| Crystal | Space group | Method | Remark | Result |
|---|---|---|---|---|
| Ba0.5Sr0.5Sn0.25Ge0.75O3/Ba0.5Pb0.5Sn0.25Ti0.75O3 on BaTi0.5Ge0.5O3(001) | - | an ML model of a dielectric-dependent hybrid+SOC | this method failed a lab check | ΔEv (Ba0.5Sr0.5Sn0.25Ge0.75O3 relative to Ba0.5Pb0.5Sn0.25Ti0.75O3) -0.57 eV |
| orthorhombic Ti6Rh5Pt | Immm, #71 | ML-r2SCAN meta-GGA | - | enthalpy of formation -0.82 eV atom⁻¹ |